Output of a DFT surrogate for known or invented materials.

When tetragonal Mn3Cr15Sb3Os (201) [P4/nbm] is calculated with ML-DFT-LDA, the E_vac − E_F is 4.54 eV.